Surrogate-model predictions

Within surrogate r²SCAN+rVV10, the SnO2-terminated BaSnO3(001)/La(001) interface (remark: this method failed a lab check: a work of adhesion's change between two substrates) is found to have a work of separation of 2.74 J/m².
the Pd2Si(11−21)/Cu3Au(111) interface was studied in surrogate r²SCAN+rVV10 (remark: this method has passed no lab check, and failed one on pairs that react), where its work of separation equals 2.81 J/m².